potassium sodium bismuth sulfide (K3NaBi2S6) [C2/m] was studied in ML-hybrid DFT (HSE06), where its estimated band gap equals 1.23 eV.
H vacancy in C5H5BrClN [Pca21] was studied in ML-hybrid DFT (HSE06) (remark: further charges may be stable), where its transition level above valence band (0/-1) equals 2.04 eV.
Within ML-DFT (r2SCAN), a neutral Al monovacancy (V_Al) in intermetallic NiAl2 [P4/mmm] (Al-rich) is found to have a defect formation energy of 2.45 eV.
Within ML-DD-RSH-CAM, Bi on S's site in BiInS3 [Ama2] (remark: further charges may be stable) is found to have a transition level above valence band (0/-1) of 1.25 eV.